C13H11FO4 (P-1), (1-10) surface | ML-r2SCAN+rVV10 | surface formation energy: 0.1 J m⁻²
tetragonal LaCoN2 (P4/nmm), (1 0 0) surface plane | ML-r²SCAN | surface formation energy: 1.2 J m⁻²